Learned estimates of DFT results for materials that may not exist (not calculations).

ML-r2SCAN+rVV10 predicts that Ge1 S3 Sr2 in Immm has an energy offset between the first and second valence bands of 1.12 eV.
ML-r2SCAN+rVV10 gives As4 Ba2 Ca3 Mg1 in P-1 an energy offset between the first and second valence bands of 0.10 eV.
ML-r2SCAN+rVV10 gives P16H10F6 in P21/c an energy offset between the first and second valence bands of 0.00 eV.
ML-DFT (r2SCAN) predicts that K2NaLa3F12 in R-3m has an energy offset between the first and second valence bands of 0.00 eV.
ML-r2SCAN+rVV10 gives Al2 Bi1 H8 Sb1 Te2 in P1 an energy offset between the first and second valence bands of 0.35 eV.
ML-DFT (r2SCAN) predicts that K2BaZn2O4 in C2/m has an energy offset between the first and second valence bands of 0.03 eV.
ML-DFT (r2SCAN) predicts that Al5 H2 Na1 O9 in P31m has an energy offset between the first and second valence bands of 0.00 eV.
ML-r2SCAN+rVV10 gives B1 Cd4 F7 I7 In3 in P-1 an energy offset between the first and second valence bands of 0.41 eV.
ML-DFT (r2SCAN) predicts that KUNbO6 in P21/c has an energy offset between the first and second valence bands of 0.00 eV.
ML-r2SCAN+rVV10 predicts that Cs2RbSr2Cl7 in I4/mmm has an energy offset between the first and second valence bands of 0.00 eV.
ML-r2SCAN+rVV10 gives Cl4 In1 K2 Tl1 in P2/m an energy offset between the first and second valence bands of 1.04 eV.
ML-r2SCAN+rVV10 predicts that CaGeSe2 in P-31m has an energy offset between the first and second valence bands of 1.07 eV.
ML-DFT (r2SCAN) predicts that ordered Sr0.5Ca0.5F2 in I4_1/amd has an energy offset between the first and second valence bands of 0.00 eV.
ML-r2SCAN+rVV10 gives C8H16Sr2O14 in P-1 an energy offset between the first and second valence bands of 0.02 eV.
ML-DFT (r2SCAN) gives Ag2 F12 Fe1 Sc1 Sr2 in P-1 an energy offset between the first and second valence bands of 0.01 eV.
ML-r2SCAN+rVV10 gives Ce1 Li1 Sc1 Te4 in Imma an energy offset between the first and second valence bands of 0.00 eV.
ML-DFT (r2SCAN) gives Sr2BiAlO6 in I4/m an energy offset between the first and second valence bands of 0.01 eV.
ML-DFT (r2SCAN) predicts that Ni1 O8 Te2 Tl2 in P-1 has an energy offset between the first and second valence bands of 0.12 eV.
ML-r2SCAN+rVV10 predicts that C10H8CdN2O2Se2 in P2_1/c has an energy offset between the first and second valence bands of 0.00 eV.
ML-DFT (r2SCAN) gives ZrMo2O8 in C2/c an energy offset between the first and second valence bands of 0.01 eV.
ML-DFT (r2SCAN) gives Ge6 La3 N13 Sc2 in Cmcm an energy offset between the first and second valence bands of 0.00 eV.
ML-DFT (r2SCAN) gives I1 Na3 S1 in Pm-3m an energy offset between the first and second valence bands of 0.00 eV.
ML-DFT (r2SCAN) gives TlScW2O8 in C2/c an energy offset between the first and second valence bands of 0.06 eV.
ML-r2SCAN+rVV10 predicts that Sc3SbSe6 in Fdd2 has an energy offset between the first and second valence bands of 0.15 eV.